# Predictions of a model fitted to DFT for known or invented materials (not simulated directly)

When Zr3AuC (Cmcm) is calculated with ML-r2SCAN, the interband ε$_{2}$ at 5 eV is 9.3.
We ran ML-r²SCAN+rVV10 and r²SCAN on LaAgZnAs2 (P3m1) and found that its E$_{bind}$ of the hole polaron is 7.9 meV.
We ran ML-r²SCAN with HSE06 band edges on the RuSb/GaN(10$\bar{1}$0) metal-semiconductor junction (remark: this method failed a lab check) and found that its p-type SBH is 1.99 eV.
When Pd$_{7}$Bi$_{2}$Sn$_{14}$Ca$_{7}$O$_{45}$ (Cmmm) is calculated with ML-r2SCAN, the volume per atom is 12.7 Å³ per atom.
When Ta$_{2}$Eu$_{2}$S$_{7}$ (Cmcm) is calculated with ML-r2SCAN, the energy by which FM order is favored over the best competing order is -1 meV per magnetic atom.
We ran ML-HSE06 on PdP$_{2}$O$_{6}$(111) surface (P2$_{1}$/c) (from the bulk band edges) and found that its conduction band minimum below the vacuum level is 5.20 eV.
We ran ML-HSE06 on K2GeO3 (C2/c) and found that its ρ is 3.18 g/cc.
We ran ML-r2SCAN on Ge$_{3}$ZrO$_{8}$ (P1) and found that its B is 113 GPa.
We ran ML-r2SCAN on Sn$_{3}$Pd$_{12}$Co (P4/mmm) and found that its average interband ε₂ between 800 and 2500 nm is 53.1.
We ran ML-r2SCAN on MgCu$_{4}$ (Pm$\bar{3}$m) and found that its reflectance at a wavelength of 550 nm is 70.4 %.
When Bi$_{2}$CrTi$_{4}$ (P4/mmm) is calculated with ML-r2SCAN, the ω$_{p}$,max is 2.17 eV.
When MnCa$_{2}$Se$_{3}$ (Cmcm) is calculated with ML-r²SCAN+rVV10, the VB1–VB2 splitting is 0.002 eV.
We ran ML-r2SCAN on Y2ScMgPd2Sn3 (Amm2) and found that its volume per atom is 22.2 Å³ per atom.
When P$_{2}$V$_{2}$Au (I4/mmm) is calculated with ML-r2SCAN, the product of resistivity and electron mean free path along the most favourable axis is 15.2 ×10⁻¹⁶ Ω m².
When Cu$_{2}$CdSiTe$_{4}$(001) (I$\bar{4}$2m) deposited on K$_{2}$HgO$_{2}$(001) (I4/mmm) is calculated with ML-r²SCAN+rVV10 with HSE06 band edges, the CBM of Cu$_{2}$CdSiTe$_{4}$ relative to K$_{2}$HgO$_{2}$ is -0.65 eV.
We ran ML-r2SCAN on yttrium fluorosulfide (P4/nmm) and found that its energy separation to the next conduction band is 1.41 eV.